Rough figures, taken from calculations and perturbed at random

approximate HSE06 gives Pt on Si's site next to Te on Si's site in diamond cubic Si (Fd-3m) a (+1/0) donor level above the valence band of 1.08 eV.
approximate HSE06 predicts that a P antisite on the In site complexed with S substituting for P in zinc-blende InP (remark: at or just beyond a band edge in HSE06) has a (+2/+1) double donor level above the valence band of -0.33 eV.
approximate HSE06 predicts that Zn substituting for Ga complexed with a Li interstitial defect in monoclinic Ga2O3 has a (+2/+1) double donor level above the valence band of -0.19 eV.
approximate HSE06 gives Mg on Al's site next to interstitial H in wurtzite AlN (P63mc) a (0/-2) transition level above the valence band of 4.1 eV.
approximate HSE06 gives C substituting for O complexed with Si substituting for Zr in baddeleyite (ZrO2) (remark: the host may rearrange around C_O–Si_Zr(+6); C_O–Si_Zr(+6) may not be converged) a (+6/+4) transition level above the valence band of 1.62 eV.
approximate HSE06 gives F substituting for O complexed with a Hf monovacancy in baddeleyite-type HfO2 (remark: the host may rearrange around F_O–v_Hf(-1)) a (-1/-3) transition level above the valence band of 1.96 eV.
approximate HSE06 predicts that Mn substituting for Ga complexed with P substituting for N in wurtzite GaN (P6_3mc) has a (+2/+1) double donor level above the valence band of 0.57 eV.
approximate HSE06 predicts that Al substituting for Hf complexed with Mg substituting for Hf in ordered Hf0.5Zr0.5O2 (Pc) (an ordered alloy) (remark: the host may rearrange around Al_Hf–Mg_Hf(-1)) has a (-1/-3) transition level above the valence band of 1.91 eV.